V5NiS8 (F-43m, cubic) / ML-DFT-r2SCAN / bulk modulus: 93 GPa
NpCoF6 (R-3m, rhombohedral) / ML-r2SCAN+U / bulk modulus: 79 GPa